Rough figures, taken from calculations and perturbed at random

monoclinic hafnium oxide [P21/c], magnesium–tin defect pair (Mg_Hf–Sn_Hf) by approximate DFT-HSE06 => complex binding energy for (Mg_Hf–Sn_Hf)[0] from Mg_Hf[0] + Sn_Hf[0] (> 0 is attractive) -0.03 eV
tetragonal SrTiO3 [I4/mcm], F on O's site next to Sc on Ti's site by approximate DFT-HSE06 (remark: sensitive to the host's soft mode; the perfect host can distort, which the reference lacks) => complex binding energy for (F_O–Sc_Ti)[0] from F_O[+1] + Sc_Ti[−1] (> 0 is attractive) -0.15 eV
Al2O3 [C2/m], Sb migration by the interstitial mechanism, θ-phase, charge +5 by approximate DFT-HSE06 => migration energy barrier along the [0 1 0] direction 2.43 eV
MgO (magnesium oxide), gallium–sodium defect pair (Ga_Mg–Na_Mg) by approximate DFT-HSE06 => complex binding energy for (Ga_Mg–Na_Mg)[−2] from Ga_Mg[−1] + Na_Mg[−1] (> 0 is attractive) -0.25 eV
β-gallium oxide, aluminum–magnesium defect pair (Al_Ga–Mg_Ga) by approximate DFT-HSE06 => complex binding energy for (Al_Ga–Mg_Ga)[−1] from Al_Ga[0] + Mg_Ga[−1] (> 0 is attractive) 0.09 eV
Ge (germanium), gallium–gallium defect pair (Ga_Ge–Ga_Ge) by approximate DFT-HSE06 (remark: Ga_Ge–Ga_Ge(0) may not be converged) => complex binding energy for (Ga_Ge–Ga_Ge)[0] from Ga_Ge[−1] + Ga_Ge[−1] + 2 h⁺ (> 0 is attractive) -0.26 eV
GaN (gallium nitride), boron–calcium defect pair (B_Ga–Ca_Ga) by approximate DFT-HSE06 => complex binding energy for (B_Ga–Ca_Ga)[−1] from B_Ga[0] + Ca_Ga[−1] (> 0 is attractive) 0.42 eV
3C-silicon carbide [F-43m], vanadium-for-silicon substitution by approximate DFT-HSE06 => (+1/0) CTL above the VBM 1.48 eV